Formula; Space group; Case; Functional; Remark; Result
zirconium (Zr); P63/mmc; dilute limit of As doping; ML-r2SCAN; -; heat of solution with respect to the pure elemental solute -1.45 eV
Cu2MgZrS4; P1; -; ML-r2SCAN; -; hole mass 1.35 m₀
TiInAcBaO6; P21/m; (0 0 1) surface; ML-r2SCAN; -; E_surf 1.09 J/m²
Fe2V2O7; Fdd2; Fe on V's site; ML-HSE06; further charges may be stable; transition level ε(1+/0) measured from the VBM 0.31 eV
CdCaSi2P4; C2; -; ML-r2SCAN; -; bulk modulus B 64 GPa
BeSr3O4; P2; T = 300 K; ML-r2SCAN; -; κL (isotopically pure) 2.38 W m⁻¹ K⁻¹
FeV4Mn4NaO19; P2; -; ML-r2SCAN+rVV10; -; estimated electronic band gap 0.40 eV
Cd5Cs4Se3S6; P21/c; -; ML-r2SCAN+rVV10; -; shear modulus μ 10.1 GPa
Zn0.4375Cd0.5625Se/Zn0.3125Cd0.6875Se on GaAs(001); -; -; ML-HSE06+SOC; this method failed a lab check; VBO (first layer relative to the second layer) -0.03 eV
Be3Mg2Te5; Cc; (0 1 0) surface; ML-r2SCAN; -; IP 5.71 eV
YLa3O6; R-3; -; ML-r2SCAN; -; heat of formation -3.73 eV/atom
CaSO4·2H2O; C2/c; (1 3 0) surface; an ML model of the study of adsorption in HSE06+D4 (starting from r2SCAN's structures); -; energy change on fluorine adsorption using the HSE06 hybrid functional with Grimme's D4 dispersion 1.56 eV